compound & symmetry & theory & remark & result \\
\hline
film of WSi3 on a-Al2O3 & - & ML-r2SCAN meta-GGA & a learned potential made the glass; this method failed a lab check & gate electrode EWF 4.19 eV \\
Si0.59C0.19Fe0.11O0.11 glass (mass density 2.283 g cm⁻³) & - & ML-r2SCAN meta-GGA & a learned potential made the glass & εs 15.0 \\
Fm-3m BaO(100) on F-43m YNiSb(100) & - & ML-r2SCAN+rVV10 with HSE06 band edges & - & valence band step from YNiSb to BaO -2.67 eV \\
B in Ni at 450 K & - & ML-r2SCAN meta-GGA & - & Gibbs free energy of grain boundary segregation -1.63 eV \\
monolayer GaTe on TiSe2 & - & ML-r2SCAN+rVV10 with HSE06 band edges & this method failed a lab check & n-type Schottky barrier height 1.67 eV \\
Sr2ScGaO5 & Imm2 & ML-r2SCAN meta-GGA & without LO-TO splitting & ω_max(Γ) 753 cm-1 \\
Rh on AlGaN2(10-10) & - & ML-r2SCAN with HSE06 band edges & this method failed a lab check & n-type Schottky barrier height 2.33 eV \\
TcCeRbBr7 & P3m1 & ML-r2SCAN+rVV10 & - & formation energy per atom -1.47 eV/atom \\
monolayer WSe2 on Ag(100) & - & ML-r2SCAN+rVV10 with HSE06 band edges & this method failed a lab check & n-type Schottky barrier height 0.59 eV \\
SnZrSi2Se6 & Pc & ML-r2SCAN meta-GGA & - & electronic dielectric permittivity εel (r2SCAN meta-GGA) 8.2 \\
Se0.32Ge0.29Te0.24As0.15 glass & - & ML-r2SCAN+D3 & a learned potential made the glass & predicted bandgap energy with band tails omitted 1.23 eV \\
Sc3GdO6 & Pbca & ML-r2SCAN meta-GGA & - & bulk modulus B0 172 GPa \\